1. Ir(111)/MgCO₃(101̄4) stack: ML-r²SCAN+rVV10 with HSE06 band edges electron Schottky barrier 3.35 eV
2. TiN(001) on La2SiO5(−101) (X1 oxyorthosilicate structure): ML-r²SCAN+rVV10 with HSE06 band edges electron Schottky barrier 1.77 eV
3. Ag(001) on YF3(010) (β-YF3 structure): ML-r²SCAN+rVV10 with HSE06 band edges electron Schottky barrier 3.53 eV
4. Sb(0001)/Li₂O(110) stack: ML-r²SCAN+rVV10 with HSE06 band edges electron Schottky barrier 4.51 eV
5. CuAu(101)/diamond-structured C(110) stack: ML-r²SCAN+rVV10 with HSE06 band edges electron Schottky barrier 4.04 eV
6. Pb(001)/ZnTiO₃(101̄4) stack: ML-r²SCAN+rVV10 with HSE06 band edges electron Schottky barrier 0.94 eV
7. Cr(110)/4H-structured SiC(101̄0) stack: ML-r²SCAN+rVV10 with HSE06 band edges electron Schottky barrier 1.51 eV
8. Ir(001)/Ta₂O₅(110) stack: ML-r²SCAN+rVV10 with HSE06 band edges electron Schottky barrier 2.11 eV